K2Se3 (space group Cmc21); ML-r2SCAN+rVV10 and r2SCAN; hole-polaron binding energy Eb: 47 meV
Ni2SiS4 (space group No. 121); ML-r2SCAN+rVV10 and r2SCAN; hole-polaron binding energy Eb: 16.0 meV